Within an ML model of a dielectric-dependent hybrid+SOC, LaAl0.5Ga0.5O3/Ba0.5Pb0.5TiO3 on KTaO3(001) (remark: this method failed a lab check) is found to have a conduction band offset ΔEc (positive if lower in the first layer) of -2.1 eV.
Tl_Pb in Pb3GeO5 (space group P21) was studied in ML-DD-RSH-CAM (remark: further charges may be stable), where its (1-/0) level relative to the valence band maximum equals 1.2 eV.